ML estimates:

When triclinic Y16Mo15O48Se [No. 2] is calculated with ML-r2SCAN+U shifted to the HSE06 gap, the double refraction for 589 nm light is 0.244. We ran ML-r2SCAN+rVV10 on amorphous Ga72Y28 oxide (remark: a learned potential made the glass) and found that its bond length (mean) is 2.032 angstrom. We ran ML-r2SCAN+U on Eu2Cu(WO4)2(OH)4 [P21/c] and found that its predicted minimum direct band gap is 0.75 eV. When BaGa10CuO17 [P2/m] is calculated with ML-r²SCAN, the r²SCAN energy gap without spin-orbit interaction is 1.50 eV. We ran ML-r2SCAN with spin–orbit coupling on Fr2PtI6 [Fm-3m] and found that its band gap E_g including spin-orbit coupling (r2SCAN) is 0.56 eV. We ran ML-r²SCAN on Y3PdIn [Cmcm] and found that its incompressibility K is 64 GPa. When tetragonal Li8Mg4Hg3SnP8 [No. 115] is calculated with ML-r²SCAN, the net magnetic moment μ is 0.000 μ_B/atom. We ran ML-r²SCAN on La3Zr2Fe2 [R-3m] and found that its universal elastic anisotropy (A_U) is 0.90. We ran ML-r2SCAN+rVV10 on Na3AmP2 [P-3m1] and found that its mass density is 4.46 g/cm³. When HfYAu [P4/nmm] is calculated with ML-r²SCAN, the Θ_D is 227 K. We ran ML-r²SCAN on hexagonal Zn5Si [No. 189] and found that its net magnetic moment μ is 0.000 μ_B/atom. When AlCrV3Se8 [P1] (at 300 K) is calculated with ML-r²SCAN, the isochoric heat capacity per unit volume is 1.79 MJ/(m³ K).